Surrogate-model predictions

formula  case  theory  hopping barrier for long-range diffusion [eV]
WC-type TaN  vacancy-mediated Ca_N (V_N partner)  ML-predicted r2SCAN  4.41